Estimated by a model fitted to DFT

crystal, theory, remark, work of separation [J m⁻²]
I41/a CaZnF4(112) covered by P-3m1 PtSe2(0001), ML-r2SCAN+rVV10, this method failed a lab check: work of separation, 0.36
I4/mmm TiGa3(112) covered by Fd-3m LaNi2(100), ML-r2SCAN+rVV10, -, 2.99
Pnma Pt2Ge3(100) covered by P-6m2 MoP(10-11), ML-r2SCAN+rVV10, -, 2.94
Fd-3m ZnAl2S4(110) covered by Fm-3m Rb2SnCl6(110), ML-r2SCAN+rVV10, -, 0.3
F-43m SiC(100) covered by P63/mmc Tb(0001), ML-r2SCAN+rVV10, this method failed a lab check: work of separation, 5.08
P-62m SrP(10-10) on Pm-3m UO3(110), ML-r2SCAN+rVV10, -, 1.93
Pnma LaYO3(100) covered by I4/mmm Y2BiO2(103), ML-r2SCAN+rVV10, this method failed a lab check: work of separation, 1.32
P-62m Pd2Si(11-21) covered by Fd-3m LaRh2(111), ML-r2SCAN+rVV10, -, 3.07
Y2Si2O7(110) with a Pd(111) overlayer, ML-r2SCAN+rVV10, this method failed a lab check: a work of adhesion's change between two substrates, 1.1
C2/c Cu6Sn5(100) covered by P-3m1 Ta2C(01-11), ML-r2SCAN+rVV10, -, 2.64
I-42d CaGeN2(110) covered by Pm-3m PrMg(110), ML-r2SCAN+rVV10, this method failed a lab check: work of separation, 2.11
Fd-3m C(111) covered by R-3m Bi2GeTe4(0001), ML-r2SCAN+rVV10, -, 0.97